Surrogate-model predictions

Co2MnAl(100)/Sr3SnO(100) by surrogate r2SCAN+rVV10 → work of separation (WoS) 1.99 J/m²
Re(0001) on YTaO4(010) (M′-fergusonite structure) by surrogate r2SCAN+rVV10 (remark: this method failed a lab check: a work of adhesion's change between two substrates) → interfacial cleavage energy 0.83 J/m²
P4/mmm PdHg(111) on Fm-3m ThSe(100) by surrogate r2SCAN+rVV10 → work of separation (WoS) 2.16 J/m²
Fe2B(211)/PrHg(110) by surrogate r2SCAN+rVV10 → work of separation (WoS) 2.73 J/m²
SiSe2(100)/RbAgO(101) by surrogate r2SCAN+rVV10 → work of separation (WoS) 0.31 J/m²
LaMg(110)/LaRu2(110) by surrogate r2SCAN+rVV10 → work of separation (WoS) 3.06 J/m²
Pnnm Pd2B(110) on Fd-3m ScNi2(110) by surrogate r2SCAN+rVV10 → work of separation (WoS) 3.78 J/m²
RbSmSe2(0001)/TmOI(001) by surrogate r2SCAN+rVV10 → work of separation (WoS) 0.26 J/m²
Ga2AsP(100) [zincblende (110)]/Sm2O2Te(101) by surrogate r2SCAN+rVV10 → work of separation (WoS) 0.69 J/m²
AlInP2(100) [zincblende (110)]/Cu3TaTe4(100) by surrogate r2SCAN+rVV10 → work of separation (WoS) 0.55 J/m²
Fm-3m HoTe(100) on Fm-3m TbTe(100) by surrogate r2SCAN+rVV10 → work of separation (WoS) 1.14 J/m²
P213 PtAl(100) on Fm-3m LaH2(111) by surrogate r2SCAN+rVV10 → work of separation (WoS) 2.21 J/m²
CaTi2O4(001)/Li(110) by surrogate r2SCAN+rVV10 → work of separation (WoS) 1.25 J/m²
TaB2(0001)/Pt3Ge(101) by surrogate r2SCAN+rVV10 → work of separation (WoS) 5.24 J/m²
ScTaO4(010)/MgPdF6(01-12) by surrogate r2SCAN+rVV10 → work of separation (WoS) 1.04 J/m²
Mo(110)/WC(10-10) by surrogate r2SCAN+rVV10 → work of separation (WoS) 5.78 J/m²
Hf2S(0001)/Ta2B(101) by surrogate r2SCAN+rVV10 → work of separation (WoS) 4.55 J/m²
TmTl(111)/RbNdSe2(0001) by surrogate r2SCAN+rVV10 (remark: this method failed a lab check: work of separation) → work of separation (WoS) 0.48 J/m²
Pbcn FeAl3Si2(110) on P6/mmm NbB2(10-11) by surrogate r2SCAN+rVV10 → work of separation (WoS) 2.72 J/m²
Mo(110)/ε-GaSe(0001) by surrogate r2SCAN+rVV10 (remark: this method failed a lab check: work of separation) → work of separation (WoS) 1.23 J/m²
Pm-3m YAg(111) on Pm-3m ErMg(111) by surrogate r2SCAN+rVV10 → work of separation (WoS) 2.62 J/m²
IrGe4(0001)/1T'-MoTe2(001) by surrogate r2SCAN+rVV10 → work of separation (WoS) 0.79 J/m²
BaAg5(0001)/trigonal GeO2(10-10) by surrogate r2SCAN+rVV10 (remark: this method failed a lab check: work of separation) → work of separation (WoS) 2.64 J/m²
LaRu2(100)/SrS(100) by surrogate r2SCAN+rVV10 (remark: this method failed a lab check: work of separation) → work of separation (WoS) 1.09 J/m²
P63/mmc Zn(0001) on F-43m GaP(100) by surrogate r2SCAN+rVV10 (remark: this method failed a lab check: work of separation) → work of separation (WoS) 1.14 J/m²
W2B(211)/Cu2O(110) by surrogate r2SCAN+rVV10 (remark: this method failed a lab check: work of separation) → work of separation (WoS) 2.99 J/m²
Fm-3m Ag(110) on I4/mcm Mo5Si3(110) by surrogate r2SCAN+rVV10 → work of separation (WoS) 2.51 J/m²
Fm-3m LiF(100) on Pm-3m Na3OCl(100) by surrogate r2SCAN+rVV10 → work of separation (WoS) 0.52 J/m²
tetragonal BaTiO3(100)/PrOCl(001) by surrogate r2SCAN+rVV10 → work of separation (WoS) 0.72 J/m²
Cu2ZnSiS4(110)/As2Te3(100) by surrogate r2SCAN+rVV10 → work of separation (WoS) 0.29 J/m²
CuGaS2(110)/InSb(110) by surrogate r2SCAN+rVV10 → work of separation (WoS) 0.35 J/m²
Zr2Ni(110)/K2Pt(111) by surrogate r2SCAN+rVV10 (remark: this method failed a lab check: work of separation) → work of separation (WoS) 2.03 J/m²